Estimates from a network trained on simulations for possibly hypothetical materials (not simulated directly).

Calculations on Li2CdSnS4 (Pna2_1, #33) with ML-r²SCAN yield a splitting of the top two valence bands of 0.00 eV. Calculations on LiPa3Ag2I12Br6 (P-1, #2) with ML-r2SCAN+rVV10 yield a splitting of the top two valence bands of 0.07 eV. With ML-r²SCAN, we obtain for Hf(SeO3)2 (P3, #143) a splitting of the top two valence bands of 0.30 eV. With ML-r2SCAN+rVV10, we obtain for K2Ca2SbAs (Cm) a splitting of the top two valence bands of 0.02 eV.